Estimated by a model fitted to DFT

B2 NdZn(100)/orthorhombic Pd₇Se₄(010) interface / ML-predicted r2SCAN+rVV10 / separation work: 3.3 J m-2
Fd-3m HfW2(111) on P4/mmm CoPt(101) / ML-predicted r2SCAN+rVV10 / separation work: 5.2 J m-2
hexagonal AlN(101̄0)/monoclinic MgWO₄(010) interface / ML-predicted r2SCAN+rVV10 / separation work: 2 J m-2
tetragonal WSi₂(101)/L21 Co₂MnGe(110) interface / ML-predicted r2SCAN+rVV10 / separation work: 3.6 J m-2
Y(0001) on OsO2(110) (rutile structure) / ML-predicted r2SCAN+rVV10 (remark: this method has passed no lab check, and failed one on pairs that react) / ideal work of separation (W_sep): 5.1 J m-2
R-3 CaSnO3(0001) on F-43m InSb(111)A / ML-predicted r2SCAN+rVV10 / separation work: 0.8 J m-2
tetragonal Mo₅Si₃(100)/hexagonal AlN(101̄0) interface / ML-predicted r2SCAN+rVV10 (remark: this method failed a lab check: work of separation) / separation work: 2.5 J m-2
cubic CaF₂(110)/half-Heusler DyNiSb(110) interface / ML-predicted r2SCAN+rVV10 / separation work: 0.8 J m-2
cubic AuZn(110)/face-centered cubic Rh(100) interface / ML-predicted r2SCAN+rVV10 / separation work: 4.3 J m-2
Re(0001)/YB₆(111) / ML-predicted r2SCAN+rVV10 (remark: this method has passed no lab check, and failed one on pairs that react) / ideal work of separation (W_sep): 3.4 J m-2
orthorhombic CaCl₂(010)/tetragonal Ca₄Sb₂O(001) interface / ML-predicted r2SCAN+rVV10 / separation work: 0.3 J m-2
trigonal ZrSe₂(0001)/rhombohedral RbLaSe₂(101̄4) interface / ML-predicted r2SCAN+rVV10 / separation work: 0.4 J m-2
orthorhombic TiSi(001)/orthorhombic Cu₃AsS₄(010) interface / ML-predicted r2SCAN+rVV10 (remark: this method failed a lab check: work of separation) / separation work: 2.2 J m-2
rhombohedral perovskite LaCuO₃(112̄0)/cubic LaAlO₃(110) interface / ML-predicted r2SCAN+rVV10 (remark: this method failed a lab check: work of separation) / separation work: 3.6 J m-2
Cu(001)/Ru-terminated RuSi(111) / ML-predicted r2SCAN+rVV10 (remark: this method has passed no lab check, and failed one on pairs that react) / ideal work of separation (W_sep): 3.2 J m-2
cubic FeCo(110)/cubic OsSi(110) interface / ML-predicted r2SCAN+rVV10 (remark: this method failed a lab check: work of separation) / separation work: 4.3 J m-2